# Estimates from a network trained on simulations for real and hypothetical materials (not simulated directly)

| Compound | Space group | System | Theory | Result |
|---|---|---|---|---|
| Pr2VO4(NbO4) | #119 | - | ML-r2SCAN shifted to the HSE06 gap | zero-frequency electronic refractive index 1.97 |
| BaMg8Ga4 | I4/mmm | - | ML-DFT-r2SCAN | resistivity–mean free path product (ρλ) 16.5 ×10⁻¹⁶ Ω m² |
| La3AcCu2O8 | #2 | - | ML-DFT-r2SCAN | electron effective mass mn* (density of states) 4.3 mₑ |
| BaHg2P | Fm-3m | - | ML-DFT-r2SCAN | D(EF) 0.483 per eV per atom |
| Sr2MgAu4Sn3 | #115 | - | ML-DFT-r2SCAN | interband imaginary permittivity ε″ at 0.75 eV 31.4 |
| Ag3IrF7 | #8 | - | ML-DFT-r2SCAN | crystallographic density Dx 6.65 g/cm³ |
| Ag7SnTe6 | #146 | - | ML-r2SCAN+rVV10 | interband imaginary permittivity ε″ at 0.75 eV 16.0 |
| Sr2TeSeS8 | #14 | - | ML-DFT-HSE06 | high-frequency polarizability α∞ 47.1 Å³ per formula unit |
| ScNb5Ru6 | #10 | - | ML-DFT-r2SCAN | universal anisotropy index A^U 0.188 |
| HfFeIrGa | #216 | at a temperature of 300 K | ML-DFT-r2SCAN | frequency ω at which the normalized cumulative κL reaches 90% 161 cm^-1 |
| Ba6Sb3As | #9 | - | ML-r2SCAN+rVV10 | formation energy with SOC -1.30 eV per atom |
| Zn7Ga31Ru2Pt8 | P-3 | - | ML-DFT-r2SCAN | Fermi-level DOS including spin-orbit effects 0.291 per eV per atom |
| Rh5GaPd2 | #149 | - | ML-DFT-r2SCAN | density of electronic states at εF 1.20 per eV per atom |
| C12H12Au4O8Li | #2 | - | ML-r2SCAN+rVV10 and r2SCAN | vibrational frequency with the highest IR intensity 1972 cm^-1 |
| CaGa3N3 | #160 | - | ML-r2SCAN shifted to the HSE06 gap + spin-orbit coupling | ideal PCE at 0.5 μm absorber thickness (direct transitions only) 19.9 % |
| Ta2V3In | #123 | - | ML-DFT-r2SCAN | Fermi-level DOS including spin-orbit effects 0.553 per eV per atom |